Estimated by a model fitted to DFT

According to ML-estimated HSE06, Co at an interstitial site adjacent to substitutional Sc on the Ga site in wurtzite GaN has a binding energy for Sc_Ga(0) + Co_i(+1) → Sc_Ga–Co_i(+1) of 0.27 eV.
At the ML-predicted HSE06 level, F substituting for O paired with a single La atom replacing Hf at nearest-neighbour distance in polar orthorhombic HfO2 shows a complex binding energy with E_F at mid-gap of 0.44 eV.
At the ML-estimated DFT-HSE06 level, Ga on Si's site next to vanadium (V, which isn't a vacancy) on Si's site in 4H-SiC (P63mc) shows a pair binding energy for Fermi level at the valence band maximum (positive means attraction) of 0.39 eV.